Predictions of a model fitted to DFT for materials that may not exist (not first-principles results)

[ML-r²SCAN] hexagonal AlGaO₃ (P6₃/mmc), (101̄1) slab: NH₃ adsorption energy (r2SCAN) = -1.52 eV
[an ML model of the study of adsorption in HSE06 (starting from r2SCAN's structures)] orthorhombic Rh₃IrGaPr (Pmma), (100) slab: HSE06 adsorption energy of H = -0.94 eV